ML estimates for known or invented materials (not simulated directly):

At the ML-r2SCAN+rVV10 level, amorphous Se24S76 (remark: a learned potential made the glass) shows a ρ of 2.57 g cm⁻³.
According to ML-r2SCAN+rVV10, cubic barium telluride (100) deposited on cubic indium antimonide (100), lattice match 2 (remark: this method failed a lab check) has an ideal work of separation (W_sep) of 0.56 J/m2.
At the ML-GGA-PBEsol level, the (311) face of cubic LaEuMg4 in F-43m, no. 216 shows a work function of 3.18 eV.
At the ML-r2SCAN+rVV10 level, Si-Zr-Hf-Ca-O glass (cation ratio Si:Zr:Hf:Ca = 45:36:10:9) (remark: a learned potential made the glass) shows a ρ of 4.16 g cm⁻³.
According to ML-r2SCAN+U on a learned potential's paths, migration of the Nb vacancy in monoclinic K4NaNb5O15 in Pm, no. 6 (ion charge: 2, path: the easiest) has an activation energy for migration of 2.57 eV.
At the ML-r2SCAN+rVV10 level, amorphous Si81Ta11B8 oxynitride with 40% N (remark: a learned potential made the glass) shows a ρ of 3.38 g cm⁻³.
At the ML-r²SCAN level, the (10-1) face of monoclinic Ba3Sr2CaO6 in C2/m, no. 12 shows an ionization energy of 3.45 eV.
According to ML-RPBE, the (013) surface of Ni6Pd5Pt in Immm has a work function of 4.57 eV.